Estimated by a model fitted to DFT

ML-predicted HSE06 run on ZB GaAs, Ca on the Ga site neighboring F at an interstitial site (Ca_Ga–F_i) (remark: shallow levels aren't counted) finished: transition level ε(0/-2) measured down from the CBM = 0.83 eV
ML-HSE06 run on monoclinic HfO2 (space group P21/c), Se on O's site next to interstitial F (remark: shallow levels aren't counted) finished: transition level ε(+1/-1) measured down from the CBM = 3.21 eV
ML-estimated HSE06 run on HfZrO4 (space group Pc), Ba on the Hf site neighboring H at an interstitial site (Ba_Hf–H_i), alloy in an ordered configuration (remark: shallow levels aren't counted) finished: transition level ε(+2/+1) measured down from the CBM = 4.95 eV
ML-HSE06 run on alpha-quartz SiO2 (space group P3221), P on Si's site next to Sr on Si's site (remark: shallow levels aren't counted) finished: transition level ε(0/-1) measured down from the CBM = 5.32 eV